ML estimates (not first-principles results).

We ran ML-r2SCAN meta-GGA on CuInTe₄Zr in P3m1 and found that its electrical resistivity at 300 K is 116 micro-ohm cm.

When NiAl(110) on LaPO4(010) (monazite structure) is calculated with ML-r²SCAN+rVV10 (remark: this method failed a lab check), the W_sep is 0.6 J m-2.

When a crystalline IrNb electrode on a-HfO₂ is calculated with ML-r2SCAN meta-GGA (remark: a learned potential made the glass; this method failed a lab check), the effective work function is 4.2 eV.

When a neutral Se vacancy in TaV2W3Se12 in P-6m2 (Se-rich) is calculated with ML-r2SCAN meta-GGA, the ΔE_f is 2.7 eV.

When H₃Rb₃Te in Amm2 is calculated with ML-r²SCAN+rVV10, the shear elastic modulus is 6 GPa.

We ran ML-r2SCAN meta-GGA on F in Ta at 450 K and found that its grain boundary segregation free energy is -1.5 eV.

We ran ML-r2SCAN meta-GGA on CaScFe in P-62m and found that its heat of formation is 0.2 eV atom⁻¹.

We ran ML-HSE06 hybrid DFT on lithium incorporated on the calcium sublattice (Li_{Ca}) in Ca₂O₄Zr in Pbam (remark: further charges may be stable) and found that its (0/−1) thermodynamic transition level above the valence band edge is 0.6 eV.